Estimates, from a fitted model

# ML-estimated band gap [eV]; ML-estimated bulk modulus [GPa]; ML-estimated Debye temperature [K]; ML-estimated formation enthalpy per atom [eV/atom]; ML-estimated elastic modulus [gigapascals]
CuIn0.9Ga0.1S2, 1.54, 68, 280, -0.63, 71
AgB3As2S10, 2.18, 20.2, 234, -0.33, 30
K3CoC6N5.4P0.6, 3.88, 24.6, 261, -0.18, 28
Sm0.06Eu1.94CuO4, 1.86, 142, 370, -2.7, 160
TaAsO4, 3.65, 75, 344, -2.3, 110
TbSiHO4, 6.90, 126, 497, -3.1, 150
AuSrClSe2, 1.80, 33.1, 170, -1.2, 36
Zn0.8Mn0.2O, 3.12, 133, 398, -1.9, 110